Machine-learning estimates, not calculations

According to ML-predicted r2SCAN+rVV10, double perovskite Ca3WO6(010) covered by cubic SrF2(110) has an ideal work of separation (W_sep) of 0.95 J m⁻².
At the ML-predicted r2SCAN+rVV10 level, cubic Ca3SnO(100) covered by cubic HfC(100) (remark: this method failed a lab check: work of separation) shows an ideal work of separation (W_sep) of 1.3 J m⁻².
At the ML-predicted r2SCAN+rVV10 level, P4/mmm MnGa(001) on Im-3m Ir3Ge7(100) shows an ideal work of separation (W_sep) of 2.98 J m⁻².
According to ML-predicted r2SCAN+rVV10, cubic RuAl(111) covered by cubic HoTe(100) has an ideal work of separation (W_sep) of 2.71 J m⁻².